Estimated by a model fitted to DFT

formula & space group & case & theory & remark & result \\
\hline
wurtzite GaN & P63mc & As on N's site next to Te on N's site & surrogate hybrid DFT (HSE06) & - & E_b (n-type limit, E_F = E_c, positive = bound) 0.07 eV \\
ferroelectric orthorhombic hafnium oxide & - & substitutional tantalum on the hafnium site complexed with substitutional calcium on the hafnium site & ML-predicted hybrid DFT (HSE06) & shallow levels aren't counted & transition level ε(6-/7-) measured from the VBM 5.97 eV \\
4H-silicon carbide & - & silicon-on-carbon antisite defect complexed with substitutional antimony on the silicon site & surrogate hybrid DFT (HSE06) & - & E_b (neutral defects, positive = bound) 0.16 eV \\
theta-alumina & - & substitutional zirconium on the aluminum site complexed with substitutional iron on the aluminum site & ML-predicted hybrid DFT (HSE06) & shallow levels aren't counted & transition level ε(+/0) measured down from the CBM 3.41 eV \\
wurtzite ZnO & P63mc & Sc on Zn's site next to interstitial Cr & ML-hybrid DFT (HSE06) & - & E_b (neutral defects, positive = bound) 0.21 eV \\
monoclinic zirconia & P2_1/c & substitutional tungsten on the zirconium site complexed with substitutional germanium on the zirconium site & ML-hybrid DFT (HSE06) & - & E_b (Ge_Zr (q = -2) + W_Zr (q = 0) → (Ge_Zr-W_Zr) (q = -2), positive = bound) 0.09 eV \\
diamond-cubic germanium & Fd-3m & chlorine interstitial complexed with a phosphorus substitutional & surrogate hybrid DFT (HSE06) & - & E_b (P_Ge (q = +1) + Cl_i (q = 0) + e⁻ → (P_Ge-Cl_i) (q = 0), positive = bound) 0.68 eV \\